Surrogate-model predictions

crystal	functional	remark	W$_{sep}$ [J m⁻²]
Ni(111) on LaInO3(001) (orthorhombic perovskite structure)	ML-predicted r2SCAN+rVV10	this method failed a lab check: a work of adhesion's change between two substrates	1.89
Ta(110) deposited on ZnF$_{2}$(100)	ML-predicted r2SCAN+rVV10	this method failed a lab check: work of separation	2.68
Pm-3m TlBr(100) on R-3 BiI3(01-12)	ML-predicted r2SCAN+rVV10	-	0.23
LuIr$_{2}$(100) deposited on RbGeI$_{3}$(100)	ML-predicted r2SCAN+rVV10	this method failed a lab check: work of separation	1.77
Ce(111) on Zr-ended Zr2SnC(0001) (211 MAX structure)	ML-predicted r2SCAN+rVV10	this method has passed no lab check, and failed one on pairs that react	2.65
AcH$_{2}$(111) deposited on YCu$_{5}$(10$\bar{1}$0)	ML-predicted r2SCAN+rVV10	-	1.67
P6/mmm LaZn5(10-10) on F-43m ZnSe(110)	ML-predicted r2SCAN+rVV10	this method failed a lab check: work of separation	1.62
Cu(001)/OsO$_{2}$(101) interface	ML-predicted r2SCAN+rVV10	this method has passed no lab check, and failed one on pairs that react	1.99
Co$_{2}$Si(100) deposited on SrPd$_{2}$(100)	ML-predicted r2SCAN+rVV10	-	2.76
Cmcm SnSe(010) on F-43m HoNiSb(110)	ML-predicted r2SCAN+rVV10	-	1.11
Pm-3m SrMg(110) on Pnma Ni2Ge(001)	ML-predicted r2SCAN+rVV10	-	2.63
ScAl$_{3}$(100) deposited on ScS(100)	ML-predicted r2SCAN+rVV10	-	1.2
Cu$_{3}$Ge(100) deposited on Ti(10$\bar{1}$0)	ML-predicted r2SCAN+rVV10	-	3.61
Cu$_{2}$ZnGeTe$_{4}$(001) deposited on ZrCoBi(100)	ML-predicted r2SCAN+rVV10	-	2.04
Im-3m Mo(100) on Pm-3m TbMg(100)	ML-predicted r2SCAN+rVV10	-	3.21
PtCoO$_{2}$(01$\bar{1}$2) deposited on PdP$_{2}$O$_{6}$(010)	ML-predicted r2SCAN+rVV10	this method failed a lab check: work of separation	0.76
Zr$_{5}$Ge$_{3}$(0001) deposited on PbS(111)	ML-predicted r2SCAN+rVV10	this method failed a lab check: work of separation	2.35
TbMg(100) deposited on Hf$_{5}$Ge$_{3}$(10$\bar{1}$0)	ML-predicted r2SCAN+rVV10	-	2.93
Y(0001) on VC(001) (rock salt structure)	ML-predicted r2SCAN+rVV10	this method has passed no lab check, and failed one on pairs that react	2.86
TaS$_{2}$(0001) deposited on InF$_{3}$(11$\bar{2}$0)	ML-predicted r2SCAN+rVV10	this method failed a lab check: work of separation	0.24
B$_{13}$C$_{2}$(01$\bar{1}$2) deposited on K$_{3}$P(10$\bar{1}$0)	ML-predicted r2SCAN+rVV10	this method failed a lab check: work of separation	0.94
tetragonal YSi$_{2}$(103) deposited on CaAg(010)	ML-predicted r2SCAN+rVV10	-	1.41
PbS(110) deposited on Rb$_{2}$Se(110)	ML-predicted r2SCAN+rVV10	-	0.72
P63/mmc Ti2AlN(0001) on Fd-3m ZrMo2(111)	ML-predicted r2SCAN+rVV10	-	5.17
Pb(001) on Bi2O3(−101) (bismite structure)	ML-predicted r2SCAN+rVV10	this method failed a lab check: a work of adhesion's change between two substrates	0.55
Cu$_{3}$Al(100) deposited on Ba$_{2}$TiSi$_{2}$O$_{8}$(100)	ML-predicted r2SCAN+rVV10	this method failed a lab check: work of separation	0.83
Ca(001) on HfGeO4(112) (scheelite structure)	ML-predicted r2SCAN+rVV10	this method failed a lab check: a work of adhesion's change between two substrates	2.72
BaAl$_{2}$Te$_{4}$(100) deposited on Rb$_{2}$CaH$_{4}$(001)	ML-predicted r2SCAN+rVV10	-	0.12
Co$_{2}$MnGa(110) deposited on Cs$_{2}$HgO$_{2}$(110)	ML-predicted r2SCAN+rVV10	this method failed a lab check: work of separation	1.35
FeNi$_{3}$(110) deposited on Ac$_{2}$O$_{3}$(0001)	ML-predicted r2SCAN+rVV10	this method failed a lab check: work of separation	1.97
Mo$_{2}$GaC(10$\bar{1}$0) deposited on TiW(110) [bcc (110)]	ML-predicted r2SCAN+rVV10	-	4.14
P6222 TaGe2(0001) on Im-3m K(111)	ML-predicted r2SCAN+rVV10	-	0.97